Answer: the room-temperature ML-estimated lattice contribution to the thermal conductivity of Ce0.036Pr0.864Fe4Sb12 is 1.5 W/(m K).

Answer: the room-temperature ML-estimated lattice contribution to the thermal conductivity of Sr0.92RuOs3Sb12.04 is 1.5 W/(m K).

Answer: the room-temperature ML-estimated lattice contribution to the thermal conductivity of MnAg2Te2 is 0.37 W/(m K).